At the ML-r²SCAN level, RhScSb2 [P-3m1] shows a bulk modulus B0 of 100 GPa.